Machine-learning estimates, not calculations

a Fm-3m LiCl(100)/P-3m1 Tm2O2S(01-11) stack was studied in ML-estimated r2SCAN+rVV10, where its ideal work of separation (W_sep) equals 0.66 J m-2.

the La(111)/Y-terminated aluminium diboride-structured YB2(11−21) interface was studied in ML-estimated r2SCAN+rVV10 (remark: this method has passed no lab check, and failed one on pairs that react), where its separation work equals 1.83 J m-2.

I4/mmm NbGa3(112) on I-4 ZnGa2Te4(100) was studied in ML-estimated r2SCAN+rVV10 (remark: this method failed a lab check: work of separation), where its ideal work of separation (W_sep) equals 0.79 J m-2.

Fm-3m ScAs(100) on C2/m Ni3Sn4(001) was studied in ML-estimated r2SCAN+rVV10, where its ideal work of separation (W_sep) equals 1.34 J m-2.

Within ML-estimated r2SCAN+rVV10, an Im-3m Li(110)/Im-3m Cs(100) stack is found to have an ideal work of separation (W_sep) of 0.34 J m-2.

Within ML-estimated r2SCAN+rVV10, a Pnma GdAlO3(001)/Fm-3m ZrO2(110) stack is found to have an ideal work of separation (W_sep) of 2.36 J m-2.

a Pm-3m ZrRh3(100)/Fm-3m NiSi2(110) stack was studied in ML-estimated r2SCAN+rVV10, where its ideal work of separation (W_sep) equals 4.46 J m-2.

Within ML-estimated r2SCAN+rVV10, the RuAl(110)/paratellurite-structured TeO2(101) interface (remark: this method failed a lab check: a work of adhesion's change between two substrates) is found to have a separation work of 1.25 J m-2.

Within ML-estimated r2SCAN+rVV10, a Pm-3m Ti3AlC(111)/Pmmn Cu3Al(100) stack is found to have an ideal work of separation (W_sep) of 3.56 J m-2.

a R-3m Bi(01-15)/F-43m ZnSe(110) stack was studied in ML-estimated r2SCAN+rVV10 (remark: this method failed a lab check: work of separation), where its ideal work of separation (W_sep) equals 0.34 J m-2.

a Fm-3m InTe(111)/Fd-3m C(111) stack was studied in ML-estimated r2SCAN+rVV10 (remark: this method failed a lab check: work of separation), where its ideal work of separation (W_sep) equals 2.4 J m-2.

Within ML-estimated r2SCAN+rVV10, a P21/m NbSe3(001)/F-43m InP(110) stack (remark: this method failed a lab check: work of separation) is found to have an ideal work of separation (W_sep) of 0.53 J m-2.